Co1 O4 Zn3 in #156, Co–Zn exchange defect, charge: 0 by ML-r2SCAN => ΔE for site exchange of a nearby atom pair -0.01 eV